Estimates, from a fitted model

For each compound: ML-estimated band gap [electron volts]; ML-estimated Debye temperature Θ_D [K]; ML-estimated average volume per atom [Å³]
Tl0.8Cs0.2BiTe3: 0.31 132 35.1
As0.03F6NaSb0.97: 4.69 216 17.34
K0.06Ag0.94Cl: 3.18 152 22.2
ZnW0.43Mo0.57O4: 3.47 345 12.84
Sn0.94Ti0.06O2: 3.91 556 11.79
Cd4N0.06As1.94I3 (No. 205): 1.84 145 30.7
Pb2Rh5BrO9: 1.17 274 13.24
Mn3K2S4: 2.50 253 23.5
In2Se1.3Te1.7: 1.33 158 33.5
Bi2Cd3Cs9Br9Cl12: 3.33 136 35.3
ZnS0.85Te0.15 (No. 186): 2.90 310 20.9
Ba2CaIn2As4: 0.71 224 28.7
Li0.375Na0.125GePb1.75S4: 2.06 200 24.1
Cr2SrSe4: 1.05 244 22.8
KS6ScTi2: 1.03 285 22.8
Tl3Sb0.8As0.2S3: 1.80 120 27.3
TlLaSiSe0.1S3.9: 2.94 220 25.2
WTl2Br6: 1.61 111 30.4
Mo0.7W0.3O3: 2.71 359 13.56
Zn0.95Cd0.05Ag2SnTe4: 0.78 172 31.2
Ag2In2Ge0.54Si0.46Se6: 1.63 180 25.8
ErLiS2: 3.59 313 20.3
Y4.8Yb0.2V2O12 (No. 12): 1.83 491 13.07
FeCa2TeO6: 2.37 538 11.70
LaSr2GeN: 0.48 285 26.0
YAl3Cr3.6Co0.4O12: 3.10 757 9.53
Sn3CeN5: 1.60 451 13.41
KVSe3: 0.86 159 26.5
Pt3Ag5InNa6Se10: 1.33 174 22.7
In2AgI7: 2.62 101 40.9
Mg0.9Sr0.1Cd3S4: 2.93 231 24.5
Be2Fe3Cu3S8: 0.95 334 17.51